1. Pr$_{2}$B$_{2}$N$_{2}$O$_{3}$ (No. 12), single B ↔ N site swap, charge: 0: ML-r2SCAN meta-GGA energy to exchange two nearby atoms 5.30 eV
2. HfP2S6 (Fdd2), Sb on S's site, in the growth that favours it most: ML-r²SCAN+rVV10 with HSE06 band edges (remark: further charges may be stable) formation energy with Fermi level in mid gap 1.96 eV
3. Cs2NbI4Br2 (I4/mmm): ML-r²SCAN+rVV10 hole mass 5.0 m_e
4. β-(Al$_{x}$Ga$_{1-x}$)$_{2}$O$_{3}$ (x = 0.75)/β-AlGaO$_{3}$ interface on β-Al$_{0.5}$Ga$_{1.5}$O$_{3}$(010): an ML model of a dielectric-dependent hybrid + SOC (remark: this method failed a lab check) electron barrier from the first layer into the second -0.40 eV
5. In5SnAs3Te (C2221), (130) surface: ML-r²SCAN+rVV10 surface energy 0.62 J/m2
6. ZnHfGa$_{4}$C$_{16}$N$_{16}$ (No. 164): ML-HSE06 hybrid DFT estimated band gap 1.22 eV
7. amorphous S-Si (38 at.% Si, balance S): ML-r²SCAN with HSE06's shift (remark: a learned potential made the glass; this method failed a lab check) estimated Tauc gap 3.22 eV
8. amorphous Ba0.5Si0.5O1.29N0.14 on 4H-SiC: ML-r²SCAN with hybrid band edges (remark: a learned potential made the glass; this method failed a lab check) electron barrier 1.31 eV
9. SrFe$_{31}$ (No. 225), (100) surface plane: ML-r2SCAN meta-GGA work function 3.40 eV
10. Hf2TiAlSnPb (Amm2), (011) surface: ML-r2SCAN meta-GGA surface energy 1.30 J/m2
11. Sr$_{2}$GaSbS$_{5}$ (No. 2): ML-r2SCAN meta-GGA electronic permittivity by r2SCAN 5.79
12. BiCrAl$_{6}$ (No. 123): ML-r2SCAN meta-GGA plasma frequency 4.72 eV
13. InSiTe$_{3}$ (No. 12), substitutional F on the Te site (F$_{\mathrm{Te}}$), at the chemical potential limit most favorable to the defect: ML-r²SCAN+rVV10 with HSE06 band edges (remark: further charges may be stable) formation energy with Fermi level in mid gap 0.86 eV
14. Mg$_{5}$Zn$_{3}$Se$_{5}$O$_{3}$ (No. 160): ML-HSE06+D3 estimated band gap 2.41 eV
15. Al$_{0.1875}$Ga$_{0.8125}$As$_{0.0625}$Sb$_{0.9375}$/AlAs$_{1-x}$Sb$_{x}$ (x = 0.875) interface on GaSb(001): ML-HSE06 + SOC (remark: this method failed a lab check) electron barrier from the first layer into the second 0.34 eV
16. KUSbO$_{6}$ (No. 46), single K ↔ U site swap, charge: 0: ML-r²SCAN+U energy to exchange two nearby atoms 4.94 eV
17. GdB2 on diamond(110): ML-r²SCAN with HSE06 band edges (remark: this method failed a lab check; 4f levels left out) electron barrier 4.16 eV
18. Na4Sc3AlS8 (R-3m), (0001) surface: ML-r²SCAN+rVV10 surface energy 0.72 J/m2
19. TiPtGe (F-43m), Sb on Ge's site: ML-DD-RSH-CAM (remark: further charges may be stable) transition level above valence band (+1/0) 1.48 eV
20. hexagonal AlN(11-20)/tetragonal K$_{2}$HgO$_{2}$(101) stack: ML-r²SCAN+rVV10 with HSE06 band edges valence offset (film less substrate) 0.57 eV
21. ScNi/AlGaSb$_{2}$(001) stack: ML-r2SCAN meta-GGA interface energy -0.09 J/m²
22. Be2(BO3)(VO3) (Pma2): ML-r2SCAN meta-GGA shear modulus 66 GPa
23. Mg$_{5}$Cd$_{5}$Sn$_{4}$Te$_{6}$I$_{16}$ (No. 164), H interstitial defect (H$_{\mathrm{i}}$): an ML model of the study of a defect (r²SCAN+rVV10, against HSE06's band edges) (remark: further charges may be stable) defect's formation energy in mid-gap, under the growth that favours it 1.38 eV
24. c-BN, substitutional Be on the B site (Be$_{\mathrm{B}}$): ML-DD-RSH-CAM (remark: further charges may be stable) transition level above valence band (0/-1) 0.61 eV
25. ZnS0.0625Se0.9375/AlP on AlAs0.25Sb0.75(110): ML-HSE06 + SOC (remark: this method failed a lab check) hole barrier from the first layer into the second -0.24 eV
26. C$_{9}$F$_{15}$NO$_{2}$ (No. 1): ML-r²SCAN+rVV10 mean electron mass 8.2 m_e
27. NaInRuCl$_{6}$ (No. 149): ML-HSE06 hybrid DFT estimated band gap 2.72 eV
28. InCaTe (R-3m): ML-r2SCAN meta-GGA bulk modulus 29.5 GPa
29. perovskite YScO$_{3}$(100)/hexagonal Ru(0001) interface: ML-r²SCAN+rVV10 (remark: this method failed a lab check) work of separation 2.02 J/m²
30. monoclinic Y$_{2}$Si$_{2}$O$_{7}$(110)/orthorhombic BaCu$_{2}$Se$_{2}$(001) stack: ML-r²SCAN+rVV10 with HSE06 band edges valence offset (film less substrate) -3.37 eV
31. Si$_{1-x}$Ge$_{x}$ (x = 0.15625)/Si$_{1-x}$Ge$_{x}$ (x = 0.5) interface on Ge(001): ML-HSE06 + SOC (remark: this method failed a lab check) hole barrier from the first layer into the second -0.16 eV
32. Sr3Co2I2O12 (Pnma): ML-r²SCAN+U and PBEsol+U electronic permittivity 4.58